Q: What does ML-HSE06 + SOC give for Hg0.4375Cd0.5625S/Hg0.0625Cd0.9375S0.3125Se0.6875, pseudomorphic on AlAs(001) (remark: this method failed a lab check)?
A: The band offset CBM(Hg0.0625Cd0.9375S0.3125Se0.6875) − CBM(Hg0.4375Cd0.5625S) is 0.38 eV.

Task: estimate the ML-HSE06 + SOC result for Hg0.125Mg0.875S/Si0.5Ge0.5, pseudomorphic on Si(110) (remark: this method failed a lab check).
Answer: band offset CBM(Si0.5Ge0.5) − CBM(Hg0.125Mg0.875S) -0.03 eV